Surrogate-model predictions

At the estimated HSE06 level, a single Mo atom replacing Hf and substitutional Sc on the Hf site on neighbouring sites in monoclinic HfO2 (P21/c) shows an association energy for Mo_Hf(+2) + Sc_Hf(-1) → Mo_Hf–Sc_Hf(+1) of 0.55 eV.